# Surrogate-model predictions

ML-DFT-r2SCAN gives La2Lu5MnCrSn2Pd8 (R-3m) a Drude plasma frequency of 2.78 eV.
ML-DFT-r2SCAN predicts that ZrIr3 on InGaP2(001) has an interfacial energy of 0.12 J m-2.